Surrogate-model predictions

We ran ML-predicted HSE06 hybrid DFT on Sr on Ga's site next to interstitial Cu in wurtzite GaN [P63mc] and found that its binding energy (positive if they attract) (Sr_Ga(-1) + Cu_i(+2) → Sr_Ga–Cu_i(+1)) is 1.34 eV. We ran estimated HSE06 hybrid DFT on a defect pair of K in an interstitial position and H in an interstitial position in baddeleyite (ZrO<sub>2</sub>) and found that its binding energy (positive if they attract) (H_i(+1) + K_i(+1) → H_i–K_i(+2)) is -0.02 eV. We ran estimated HSE06 hybrid DFT on Zn on Al's site next to interstitial F in θ-Al2O3 [C2/m] and found that its binding energy (positive if they attract) (Zn_Al(0) + F_i(+1) → Zn_Al–F_i(+1)) is 0.42 eV. We ran estimated HSE06 hybrid DFT on a defect pair of a substitutional Cl impurity at the N site and a substitutional Cl impurity at the N site in hexagonal BN and found that its binding energy (positive if they attract) (between neutral defects) is 1.16 eV. We ran ML-HSE06 hybrid DFT on a defect pair of a substitutional Lu impurity at the Ga site and a substitutional Hf impurity at the Ga site in monoclinic Ga<sub>2</sub>O<sub>3</sub> and found that its binding energy (positive if they attract) (Hf_Ga(+1) + Lu_Ga(0) → Hf_Ga–Lu_Ga(+1)) is 0.07 eV. When a defect pair of F in an interstitial position and substitutional Ag in diamond cubic Si is calculated with ML-HSE06 hybrid DFT, the binding energy (positive if they attract) (Fermi level at the conduction band's bottom) is 0.71 eV. When Al on Si's site next to Zr on Si's site in 4H-SiC [P63mc] is calculated with surrogate HSE06 hybrid DFT, the binding energy (positive if they attract) (between neutral defects) is -0.12 eV. We ran ML-predicted HSE06 hybrid DFT on a defect pair of a substitutional Ta impurity at the Hf site and a substitutional Br impurity at the O site in monoclinic HfO<sub>2</sub> [P2<sub>1</sub>/c] and found that its binding energy (positive if they attract) (between neutral defects) is 0.96 eV.